Properties predicted by machine learning:

When amorphous Si88Y7Co5 oxynitride with 5% N is calculated with ML-r2SCAN+rVV10 (remark: a learned potential made the glass), the cation coordination number (mean) is 4.12. When melt-quenched amorphous SiBAlCaOx (Si:B:Al:Ca = 58:18:16:8) is calculated with ML-r2SCAN+rVV10 (remark: a learned potential made the glass), the cation coordination number (mean) is 4.00. When amorphous La48Hf30Ti17Bi5 oxide is calculated with ML-r2SCAN+rVV10 (remark: a learned potential made the glass), the cation coordination number (mean) is 6.44. When amorphous In88C12 oxide is calculated with ML-r2SCAN+rVV10 (remark: a learned potential made the glass), the cation coordination number (mean) is 5.50. When melt-quenched amorphous Al-Si-B-O-N (cation ratio Al:Si:B = 43:41:16, N/(N+O) = 0.06) is calculated with ML-r2SCAN+rVV10 (remark: a learned potential made the glass), the cation coordination number (mean) is 3.98. When melt-quenched amorphous aluminum lanthanum oxide (Al0.77La0.23O1.5) is calculated with ML-r2SCAN+rVV10 (remark: a learned potential made the glass), the cation coordination number (mean) is 5.04. When melt-quenched amorphous Y-Hf-O-N (cation ratio Y:Hf = 88:12, N/(N+O) = 0.28) is calculated with ML-r2SCAN+rVV10 (remark: a learned potential made the glass), the cation coordination number (mean) is 5.67. When amorphous Ti73Y27 oxide is calculated with ML-r2SCAN+rVV10 (remark: a learned potential made the glass), the cation coordination number (mean) is 6.05. We ran ML-r2SCAN+rVV10 on melt-quenched amorphous AlMgSiGeOx (Al:Mg:Si:Ge = 72:15:7:6) (remark: a learned potential made the glass) and found that its cation coordination number (mean) is 4.56. We ran ML-r2SCAN+rVV10 on melt-quenched amorphous SiPWOx (Si:P:W = 39:36:25) (remark: a learned potential made the glass) and found that its cation coordination number (mean) is 4.41. We ran ML-r2SCAN+rVV10 on melt-quenched amorphous aluminum lanthanum silicon oxide (La/(Al+La+Si) = 0.15, Si/(Al+La+Si) = 0.09) (remark: a learned potential made the glass) and found that its cation coordination number (mean) is 4.85. When melt-quenched amorphous hafnium silicon aluminum oxide (Si/(Hf+Si+Al) = 0.03, Al/(Hf+Si+Al) = 0.02) is calculated with ML-r2SCAN+rVV10 (remark: a learned potential made the glass), the cation coordination number (mean) is 6.33. We ran ML-r2SCAN+rVV10 on amorphous Ni77Ti23 oxide (remark: a learned potential made the glass) and found that its cation coordination number (mean) is 4.97. We ran ML-r2SCAN+rVV10 on melt-quenched amorphous BGeOx (B:Ge = 66:34) (remark: a learned potential made the glass) and found that its cation coordination number (mean) is 3.41. When melt-quenched amorphous TeZrZnHfOx (Te:Zr:Zn:Hf = 45:34:16:5) is calculated with ML-r2SCAN+rVV10 (remark: a learned potential made the glass), the cation coordination number (mean) is 4.97. When melt-quenched amorphous silicon hafnium oxide (Si0.96Hf0.04O2) is calculated with ML-r2SCAN+rVV10 (remark: a learned potential made the glass), the cation coordination number (mean) is 4.04.